Machine-learning estimates, not calculations

formula  theory  remark  result
RbYS$_2$(10-14) with an Ag$_2$F(01-11) overlayer  estimated r2SCAN+rVV10  this method failed a lab check: work of separation  work per unit area to separate the interface into two free surfaces 0.87 J/m2
P63/mmc Os(0001) on I4/mmm In(001)  estimated r2SCAN+rVV10  -  work per unit area to separate the interface into two free surfaces 2.89 J/m2
TiGa$_3$(001) with a Ru(0001) overlayer  estimated r2SCAN+rVV10  -  work per unit area to separate the interface into two free surfaces 4.5 J/m2
P63/mmc Ti3AlC2(0001) on P3121 IrGe4(0001)  estimated r2SCAN+rVV10  -  work per unit area to separate the interface into two free surfaces 4.16 J/m2
Ca$_2$ZnN$_2$(001) with a LaNi$_2$(100) overlayer  estimated r2SCAN+rVV10  this method failed a lab check: work of separation  work per unit area to separate the interface into two free surfaces 1.77 J/m2
NiB(010) with a PtGe(001) overlayer  estimated r2SCAN+rVV10  -  work per unit area to separate the interface into two free surfaces 2.25 J/m2
CoSi(100) with a V$_3$Sb(100) overlayer  estimated r2SCAN+rVV10  -  work per unit area to separate the interface into two free surfaces 3.66 J/m2
Os(0001) bonded to NiSi(011) (MnP structure)  estimated r2SCAN+rVV10  this method has passed no lab check, and failed one on pairs that react  reversible work per unit area to separate the interface into two free surfaces 4.29 J/m2
In(101) bonded to PdCoO$_2$(01−12) (delafossite structure)  estimated r2SCAN+rVV10  this method has passed no lab check, and failed one on pairs that react  reversible work per unit area to separate the interface into two free surfaces 1.53 J/m2
Pm-3m Sc3InN(110) on F-43m SiGe(110)  estimated r2SCAN+rVV10  this method failed a lab check: work of separation  work per unit area to separate the interface into two free surfaces 2.38 J/m2
Fm-3m VN(100) on Cmcm ScSi(010)  estimated r2SCAN+rVV10  -  work per unit area to separate the interface into two free surfaces 2.06 J/m2
Fm-3m Al(110) on Pnma Nb2C(100)  estimated r2SCAN+rVV10  -  work per unit area to separate the interface into two free surfaces 3.81 J/m2
CuAu(110) with a ZrGe(001) overlayer  estimated r2SCAN+rVV10  -  work per unit area to separate the interface into two free surfaces 2.44 J/m2
Ca(001) bonded to Li-ended LiAlO$_2$(101) (γ-LiAlO2 structure)  estimated r2SCAN+rVV10  this method failed a lab check: a work of adhesion's change between two substrates  reversible work per unit area to separate the interface into two free surfaces 0.71 J/m2
Ba(110) on Nb2C(01−12) (anti-CdI2 structure)  estimated r2SCAN+rVV10  this method has passed no lab check, and failed one on pairs that react  reversible work per unit area to separate the interface into two free surfaces 1.65 J/m2
InSb(110) with an Ir(100) overlayer  estimated r2SCAN+rVV10  this method failed a lab check: work of separation  work per unit area to separate the interface into two free surfaces 3.1 J/m2